Estimates, from a fitted model

Each compound, then its ML-estimated highest zone-centre phonon frequency [cm⁻¹]
Nd2Te6Ge3 = 178
Ni2Te2.97W0.03O8 = 785
SmInGa4S9 = 415
Co3Al5Y8O24 = 738
MnH4C6Br2P2 = 2934
KSe2 (space group I-42d) = 258
GaAgPt2S6 = 392
Bi4BSbO10 = 1067
Hg1.96Cd0.04 = 115
BiGa3B4O12 = 1323
NiEu2SrO5 = 630
Sm0.95Ce0.05CoO2.985 = 674
GeSi2 = 487
K3Se4V = 374
MnF = 323
RuSnMn = 239
FeMn1.9N0.2O3.8 = 737
Bi2Tl3Br9 (space group P-3m1) = 169
K2Br4Sn = 157
TeSi2 = 528
Ca2CoWO5.95Se0.05 = 820
Ta5N5.8C0.2 = 724
LaDyO3 = 600
MnK6Cl8 = 209